{"formula": "copper containing dissolved magnesium at 600 kelvin", "xc": "ML-r²SCAN", "grain-boundary segregation free energy ΔG_seg [eV]": -0.46}
{"formula": "monoclinic AgInGeSe4", "sg": "P21, No. 4", "case": "(11-1) slab", "xc": "ML-r²SCAN", "IP [eV]": 5.86}
{"formula": "amorphous Zn47Al21Ta19Ag13 oxide", "xc": "ML-r2SCAN+rVV10", "remark": "a learned potential made the glass", "formation energy E_f [eV per atom]": -2.27}
{"formula": "monoclinic Ga5GeSe5", "sg": "C2/m, No. 12", "xc": "ML-GGA-PBEsol", "resistivity ρ at 300 K [μΩ-cm]": 45.5}
{"formula": "tetragonal FrInTe2", "sg": "I4/mcm, No. 140", "xc": "ML-r2SCAN+rVV10", "remark": "without LO-TO splitting", "highest phonon wavenumber at q = 0 (without LO–TO splitting) [cm^-1]": 180}
{"formula": "triclinic Li3MnAsO6", "sg": "P-1, No. 2", "case": "(1-10) slab", "xc": "ML-r2SCAN+U", "IP [eV]": 5.78}
{"formula": "orthorhombic MgFeGa6", "sg": "Cmmm, No. 65", "xc": "ML-r²SCAN", "plasma energy ħω_p [eV]": 3.78}
{"formula": "monoclinic Rb2ZnP2S6", "sg": "P21/c, No. 14", "xc": "ML-r2SCAN+rVV10", "heat of formation [eV per atom]": -0.90}
{"formula": "amorphous Si1O0.44N1.04 on Si", "xc": "ML-r2SCAN with hybrid band edges", "remark": "a learned potential made the glass; this method failed a lab check", "conduction band step from Si to Si1O0.44N1.04 [eV]": 2.10}
{"formula": "MoSI", "sg": "F-43m", "case": "(100) surface", "xc": "ML-r²SCAN", "IP [eV]": 5.07}
{"formula": "monoclinic SrMg3Ga", "sg": "P21/m, No. 11", "xc": "ML-r²SCAN", "plasma energy ħω_p [eV]": 3.58}
{"formula": "KPaO3", "sg": "Pm-3m", "xc": "ML-r2SCANh", "optical permittivity ε_opt": 3.81}
{"formula": "rhombohedral ordered Cd0.8Zn0.2S", "sg": "R3m, No. 160", "case": "P-for-S substitution, growth conditions giving the lowest defect formation energy", "xc": "ML-r2SCAN with HSE06 band edges", "remark": "further charges may be stable", "defect formation enthalpy with the Fermi energy at midgap [eV]": 1.13}
{"formula": "monoclinic BaLaAs2S6", "sg": "P21/c, No. 14", "case": "(010) slab", "xc": "ML-r2SCAN+rVV10", "IP [eV]": 5.34}
{"formula": "Er5Si3 on Ge(001)", "xc": "ML-r2SCAN with HSE06 band edges", "remark": "this method failed a lab check; 4f levels left out", "n-type Schottky barrier height [eV]": 0.29}
{"formula": "a-Al25.9Y9.8Si3.5O60.7", "xc": "ML-r²SCAN", "remark": "a learned potential made the glass", "zero-frequency dielectric constant": 10.4}